# Surrogate-model predictions for materials that may not exist

Calculations on the (10-10) surface of Ba3LaY4Cu5O13 (P-3m1) with ML-r2SCAN yield a γ$_{surf}$ of 0.8 J/m2.
Calculations on amorphous Si$_{31.3}$P$_{6.4}$O$_{29.9}$N$_{32.4}$ with ML-r2SCAN (remark: a learned potential made the glass) yield a static dielectric constant of 6.3.
With ML-r²SCAN+rVV10 with HSE06 band edges, we obtain for the cubic KMgF$_{3}$ (100)/orthorhombic SrV$_{2}$O$_{6}$ (001) heterointerface a VBO (KMgF$_{3}$ − SrV$_{2}$O$_{6}$) of -1.8 eV.
With ML-HSE06, we obtain for O vacancy in LaYV2O8 (R3) (remark: further charges may be stable) an acceptor ionization energy (0/-) of 4.4 eV.